Estimates, from a fitted model

# ML-estimated Young's modulus [gigapascals]; ML-estimated highest optical phonon frequency [cm-1]; ML-estimated Debye temperature [K]
Zr5Co6Re2C10: 327 827 511
ZrHfSC [Fm-3m, No. 225]: 281 550 497
Mg5Mn4Al12Si6Ru5: 192 433 458
MnGaPt₂ [Fm-3m, No. 225]: 116 203 220
Zr₂Ta₃C₂O₃: 342 707 461
C₀.₇Si₀.₃ [Fd-3m, No. 227]: 552 1129 1296
Rb4TlZnF9: 45.4 464 239
Rb2GeSeO6: 55 882 294